Output of a DFT surrogate for materials that may not exist (not simulated directly):

compound & space group & functional & density of states at the Fermi level with spin-orbit coupling [per eV per atom] \\
\hline
In3MoTi2 & P4/mmm & ML-DFT (r2SCAN) & 0.557 \\
YPd8P2 & C2/m & ML-DFT (r2SCAN) & 0.391 \\